{"formula": "CdBe2IO6", "sg": "P21", "xc": "ML-DFT (r2SCAN)", "effective mass of electrons [m_e]": 2.21}
{"formula": "a-(ZrO2)0.55(HfO2)0.392(Y2O3)0.058", "xc": "ML-r²SCAN with HSE06's shift", "remark": "a learned potential made the glass; this method failed a lab check", "estimated optical band gap Eg from the Tauc plot [eV]": 5.20}
{"formula": "Cu2ZnSnS4 (CZTS)", "sg": "I-4", "case": "Li incorporated on the Zn sublattice", "xc": "ML-r²SCAN with HSE06 band edges", "remark": "further charges may be stable", "(-/0) thermodynamic transition level above the valence band edge [eV]": 0.04}
{"formula": "Al3IrZn4", "sg": "P4/mmm", "xc": "ML-DFT (r2SCAN)", "bulk elastic modulus [GPa]": 121}
{"formula": "Sc (scandium)", "sg": "P63/mmc", "case": "Ge at infinite dilution", "xc": "ML-DFT (r2SCAN)", "solution energy relative to the elemental solute [eV]": -1.61}
{"formula": "V2C contact to c-BN (110)", "xc": "ML-r²SCAN with HSE06 band edges", "remark": "this method failed a lab check", "n-type SBH [eV]": 2.96}
{"formula": "ZrNpSr2O6", "sg": "C2/m", "xc": "ML-DFT (r2SCAN)", "G-modulus [GPa]": 64}
{"formula": "Pd2Si (11-21) (P-62m) on ZnS (100) (F-43m)", "xc": "ML-r²SCAN+rVV10 with HSE06 band edges", "remark": "this method failed a lab check", "n-type SBH [eV]": 1.82}
{"formula": "Ta3Y5S2O13", "sg": "P21", "xc": "ML-DFT (r2SCAN)", "r2SCAN high-frequency relative permittivity": 4.90}
{"formula": "In0.3125Al0.3125Ga0.375As/In0.1875Al0.8125As0.75Sb0.25 heterojunction on In0.82Al0.18As(001)", "xc": "ML-HSE06+SOC", "remark": "this method failed a lab check", "valence band lineup (first layer measured from the second layer) [eV]": 0.07}
{"formula": "NbFeCo2", "sg": "Fm-3m", "xc": "ML-DFT (r2SCAN)", "remark": "without LO-TO splitting", "highest optical phonon frequency at Γ [cm^-1]": 251}
{"formula": "NbPO5", "sg": "C2/c", "xc": "ML-DFT (r2SCAN)", "ΔHf [eV atom⁻¹]": -2.61}
{"formula": "ordered Hg0.25Zn0.75Te", "sg": "I-42m", "xc": "ML-hybrid DFT (HSE06)", "high-frequency dielectric constant": 8.1}
{"formula": "Pb(NO3)2·H2O", "sg": "C2/c", "case": "H vacancy", "xc": "ML-r²SCAN with HSE06 band edges", "remark": "further charges may be stable", "(-/0) thermodynamic transition level above the valence band edge [eV]": 2.19}
{"formula": "ReSr4Te2Br8", "sg": "P21/c", "xc": "ML-r²SCAN+rVV10", "estimated electronic band gap [eV]": 1.37}
{"formula": "H3OHgF3(010)", "sg": "Cmm2", "case": "from the bulk band edges", "xc": "ML-hybrid DFT (HSE06)", "ionization potential [eV]": 8.83}